Approximate values: calculated results with some random noise added.

At the approximate HSE level, the transition level (0/2−) above Ev for Be on Ga's site next to a vacancy of As in zinc-blende GaAs (F-43m) (remark: the host may rearrange around Be_Ga–v_As(-2)) is about 0.70 eV.
For a system consisting of a defect pair of a nitrogen-on-oxygen substitution and interstitial hydrogen in rock-salt magnesium oxide, the approximate HSE donor ionization energy (+/0) is about 5.73 eV.
For the donor level (+/0) above Ev for a defect pair of a silicon-on-germanium substitution and an yttrium-on-germanium substitution in α-quartz germanium dioxide (P3121) (remark: Si_Ge–Y_Ge can rearrange into a lower defect; the host may rearrange around Si_Ge–Y_Ge(+1)), the approximate HSE value is about 0.93 eV.
The approximate r²SCAN number for the vacancy–solute binding energy (positive values indicate attraction) of vacancy-mediated aluminum diffusion on the iridium sublattice in fcc iridium (Fm-3m) is -0.01 eV.
At the approximate HSE level, the pairing energy ((Al_Ga–N_O)^{3+} formed from Al_Ga^{0} + N_O^{3+}, positive means attraction) for Al on Ga's site next to N on O's site in β-Ga2O3 (C2/m) (remark: Al_Ga–N_O(+3) has rearranged away from the named sites) is -0.37 eV.
For the pairing energy (Fermi energy at the conduction band edge, positive means attraction) of a defect pair of an arsenic-on-silicon substitution and a silicon vacancy in zinc-blende Si0.5Ge0.5 (chemically ordered alloy) (remark: As_Si–v_Si(-3) can rearrange into a lower defect), approximate HSE yields about 0.9 eV.
The approximate r2SCAN+rVV10 with HSE06 band edges number for the ΔEv (Cs2S3 relative to HfO2) of Cs2S3(110) deposited on monoclinic HfO2(10-1) is about 2.97 eV.
If approximate r²SCAN is used for Y in Co at 450 K, the resulting GB segregation free energy is about -2.47 eV.
The short answer is that the approximate HSE06 + spin-orbit coupling ΔEv (In0.3125Ga0.6875P relative to In0.5Ga0.5P) for the junction between InxGa1−xP (x = 0.3125) and InxGa1−xP (x = 0.5), strained to GaAs (001) is about 0.3 eV.
